Surrogate-model predictions

compound & system & theory & remark & depth of the +1/0 level below the CBM [eV] \\
\hline
zinc-blende SiC & O on C's site next to W on Si's site & ML-HSE06 & shallow levels aren't counted & 0.23 \\